Surrogate-model predictions

Within ML-estimated HSE, a pair made of a substitutional F impurity at the O site and interstitial vanadium in m-HfO2 (remark: shallow levels aren't counted) is found to have a transition level above valence band (0/-1) of 5.11 eV.